Estimated by a model fitted to DFT

- trigonal Ti2O(0001)/hexagonal SrPd5(10-10) interface: ML-predicted r2SCAN+rVV10 work of separation 5.14 J/m²
- I4/mmm In(001) on Pnma SrHfO3(001): ML-predicted r2SCAN+rVV10 (remark: this method failed a lab check: work of separation) work of separation 0.66 J/m²